compound; method; valence offset (film less substrate) [eV]
BaS(100) [Fm3̄m]/As₂Te₃(001) [C2/m]; ML-r2SCAN+rVV10 with HSE06 band edges; -1.01
MnPS₃(001) [C2/m]/SiB₃(010) [Imma]; ML-r2SCAN+rVV10 with HSE06 band edges; -0.52
LiCoO₂(101̄4) [R3̄m]/ZrSe₃(001) [P2₁/m]; ML-r2SCAN+rVV10 with HSE06 band edges; -0.95
Ba₃In₂O₆(001) [I4/mmm]/SiO₂(100) [P4₁2₁2]; ML-r2SCAN+rVV10 with HSE06 band edges; 2.19
4H SiC(101̄0)/Sr₂PdO₃(001) [Immm]; ML-r2SCAN+rVV10 with HSE06 band edges; 0.17
ScAlN₂(100) [Pmc2₁] [wurtzite (11-20)]/MgSe(100) [Fm3̄m]; ML-r2SCAN+rVV10 with HSE06 band edges; -0.43
Zr₃GeO₈(001) [I4̄2m]/GaN(111)A [F4̄3m]; ML-r2SCAN+rVV10 with HSE06 band edges; -1.54
FeSi(110) [P2₁3]/ZrS₂(0001) [P3̄m1]; ML-r2SCAN+rVV10 with HSE06 band edges; 0.64
AlAs(100) [F4̄3m]/La₂O₃(0001) [P3̄m1]; ML-r2SCAN+rVV10 with HSE06 band edges; 2.57
PbTiO₃(100) [P4mm]/LaP(100) [Fm3̄m]; ML-r2SCAN+rVV10 with HSE06 band edges; -2.27
Si₃N₄(101̄0) [P31c]/SnO₂(110) [P4₂/mnm]; ML-r2SCAN+rVV10 with HSE06 band edges; 1.72
P41212 MgAs4(100) on Fm-3m Mg2Sn(110); ML-r2SCAN+rVV10 with HSE06 band edges; -0.87